Output of a DFT surrogate for known or invented materials (not first-principles results):

ML-r2SCAN+rVV10 run on orthorhombic ordered KZnTe0.5S2.5 (No. 36) finished: density-of-states mass md* for holes = 2.60 m_0
ML-DFT-r2SCAN run on hexagonal ClNp3O12Pb5 (No. 176) finished: density-of-states mass md* for holes = 7.2 m_0